Task: estimate the ML-hybrid DFT (HSE06) result for Cs2NaAsBr6 (Fm-3m).
Answer: estimated band gap 3.31 eV

Q: What does ML-hybrid DFT (HSE06) give for SrGe2Te3 (C2/c)?
A: The estimated band gap is 1.45 eV.

Q: What does ML-hybrid DFT (HSE06) give for Cs4Au2BiAs (#38)?
A: The estimated band gap is 1.52 eV.

Task: estimate the ML-hybrid DFT (HSE06) result for Cs2Rb2SrIn2As4 (#49).
Answer: estimated band gap 1.32 eV

Q: What does ML-hybrid DFT (HSE06) give for K4Sn3Sb3Ir6 (Cc)?
A: The estimated band gap is 0.00 eV.

Q: What does ML-hybrid DFT (HSE06) give for C19H13O3 (#2)?
A: The estimated band gap is 2.65 eV.

Task: estimate the ML-hybrid DFT (HSE06) result for Mg2Zn2Te3S (C2).
Answer: estimated band gap 2.74 eV

Task: estimate the ML-hybrid DFT (HSE06) result for Li2CaAgCN3O4 (#2).
Answer: estimated band gap 3.84 eV

Q: What does ML-hybrid DFT (HSE06) give for C6H18Cl2N18BiO4 (#143)?
A: The estimated band gap is 2.79 eV.

Task: estimate the ML-hybrid DFT (HSE06) result for Li9Mg3(PO4)4F3 (#173).
Answer: estimated band gap 7.66 eV

Q: What does ML-hybrid DFT (HSE06) give for NbORe4Cl4 (P21/c)?
A: The estimated band gap is 1.02 eV.

Task: estimate the ML-hybrid DFT (HSE06) result for C13Rb12Cl2N4OPb (#2).
Answer: estimated band gap 2.75 eV